Estimates, from a fitted model

Here, Au2Sb2Se5 has an ML-estimated band gap energy of 0.79 eV.
The ML-estimated energy gap of KFeP [P4/nmm] is 0.44 electron volts.
The ML-estimated workfunction of Te0.94Si0.06 lies near 4.78 eV.
Slide 4: ErAl2Rh2 at a glance
ML-estimated lattice thermal conductivity: 6.5 W/(m K)
<!-- Lu2GaN [P6_3/mmc] ML-estimated cell parameter a: 0.372 nm -->
pretty sure the ML-estimated hardness of Ti0.95Fe0.05O2 is 10.4 gigapascals
The ML-estimated room-temperature thermal conductivity shown by YCuTe is 11.8 W/(m K).
Does anyone have the ML-estimated volume per atom of Sr2MnCu2As2O2 handy?
It's 16.79 Å³ per atom.
The reference value for the ML-estimated bandgap of Ge0.7P0.3 (Fd-3m) is 1.77 electron volts.
Re: ML-estimated tensile modulus of Li0.94Sc0.06
It's 9 gigapascals.
props['ScB2N2']['ML-estimated rigidity modulus'] = '110 GPa'
At room temperature the ML-estimated thermal conductivity of SrIn3H3O7 is approximately 2.8 W m⁻¹ K⁻¹.
Quick answer: Zr3.5Ti1.5Sn3 has a room-temperature ML-estimated total thermal conductivity of 9.6 W/(m K).
The accepted ML-estimated lattice constant a of F-43m MnNi0.1Cu0.9Sb is 7.14 ångströms.
The tabulated ML-estimated coefficient of thermal conductivity of RbNaSe is 1.1 W m⁻¹ K⁻¹.
ML-estimated average atomic volume of Rb0.98Co0.9V1.02F6 is 14.7 Å³ per atom at RT.